Estimates from a network trained on simulations for possibly hypothetical materials:

BaHfTe2 (barium hafnium telluride) (space group P6_3/mmc, no. 194) by ML-r²SCAN+rVV10 → formation energy -1.18 eV/atom
a-P17.5Hf11.2Sr2.5O68.8 by ML-DFT (r2SCAN) (remark: a learned potential made the glass) → static dielectric constant 8.0
AlGaN2(10-10)–CoSn2 interface by ML-r²SCAN with HSE06 band edges (remark: this method failed a lab check) → electron barrier 1.99 eV
Al6Zn2Ga (space group Fddd) by ML-DFT (r2SCAN) → formation energy 0.08 eV/atom
MgSn5Te6 (magnesium tin telluride) (space group C2/m, no. 12) by ML-r²SCAN+rVV10 → mean electron effective mass 0.180 m_e
bilayer Ni5As2Te4 by ML-r²SCAN+rVV10 (remark: this method failed a lab check) → work of separation 0.455 J/m²
Y4GeS2 (space group Cmcm), neutral S vacancy, S-rich by ML-DFT (r2SCAN) → formation energy 4.97 eV
Ca2Ta2O7 (space group C2/m), Hf on Ca's site by ML-r²SCAN with HSE06 band edges (remark: further charges may be stable) → transition level above valence band (+1/0) 5.19 eV
ordered Sn0.25Ge0.75I2 (space group R-3m, no. 166) by ML-r²SCAN+rVV10 → hole mass 1.18 m_e
Cd2SeTe(001)–Ca3Au interface by ML-r²SCAN with HSE06 band edges (remark: this method failed a lab check) → electron barrier -0.46 eV
K2LuAl5Te10 (space group C2/m), temperature: 300 by ML-DFT (r2SCAN) → mean lattice thermal conductivity with one isotope of each element at 300 K by the Boltzmann equation in r2SCAN 0.44 W/(m K)
SrPbS2 (strontium lead sulfide) (space group R-3m, no. 166), (10-14) surface plane by ML-DFT (r2SCAN) → surface energy 0.33 J/m2
Si(110)–Au2Ga interface, with Se segregated at the interface by ML-r²SCAN with HSE06 band edges (remark: this method failed a lab check) → electron barrier 0.50 eV
Al alloyed with Br (T = 450 K) by ML-DFT (r2SCAN) → free energy of segregation to grain boundaries -1.65 eV
Pb(111)/GeO2(100) (rutile type) by ML-r²SCAN+rVV10 with HSE06 band edges → electron barrier -0.32 eV
Mo-Fe compound Mo8Fe (space group I4/mmm, no. 139), (114) surface plane by ML-DFT (r2SCAN) → work function 4.19 eV